Li3NbCd2F12 in P-1 by ML-r²SCAN → formation energy with spin-orbit coupling -3.0 eV/atom
iridium disulphide in Pnma, N_S, under the most favorable growth conditions for the defect by ML-r2SCAN with HSE06 band edges (remark: further charges may be stable) → formation energy with Fermi level at valence band top (charge -1) 3.5 eV
MgInGaF6 in P312 by ML-r²SCAN → hole mass (in the ab plane) 1.8 m_e
C16H12N8O2 in P-1 by ML-r2SCAN+SOC → conduction spin splitting 0 meV